Q: What does ML-r2SCAN+rVV10 give for antifluorite-type Li2O (110) covered by Rh (001) (remark: this method failed a lab check)?
A: The work of separation is 1.56 J/m².